Learned estimates of DFT results for known or invented materials (not calculations)

Calculations on the (201) surface of Sr2Ga2HfO7 (P-421m) with ML-r2SCAN yield a VBM depth below vacuum of 5.7 eV.